{"compound": "Fm-3m YH2(111) on Pmn21 Cu2MgSiSe4(010)", "method": "ML-r2SCAN+rVV10 with HSE06 band edges", "remark": "this method failed a lab check", "hole barrier [eV]": 1.72}
{"compound": "KIn2Si2", "space_group": "I4/mmm", "method": "ML-r2SCAN+rVV10", "density [g/cm³]": 4.19}
{"compound": "Ca12Al14O33", "space_group": "I-4", "system": "interstitial Ag", "method": "ML-r2SCAN, against HSE06's band edges", "defect's deepest level, from the nearer band edge [eV]": 0.70}
{"compound": "trigonal magnesium bromide (0001)/hexagonal MgMoN2(10-12) heterointerface", "method": "ML-r2SCAN+rVV10 with HSE06 band edges", "conduction offset (film less substrate) [eV]": 0.31}
{"compound": "BiKSe2", "space_group": "#166", "system": "temperature: 300 K", "method": "ML-r2SCAN+rVV10", "lattice thermal conductivity [W/(m K)]": 1.67}
{"compound": "Zn5InLa5", "space_group": "#187", "method": "ML-r²SCAN", "plasmonic quality −ε1/ε2 at 633 nm": 0.29}
{"compound": "Mg3FeSc2", "space_group": "#2", "method": "ML-r²SCAN", "cohesive energy [eV/atom]": 2.95}
{"compound": "C4H5O3F3", "space_group": "#5", "method": "ML-HSE", "electronic polarisability [Å³ per formula unit]": 9.4}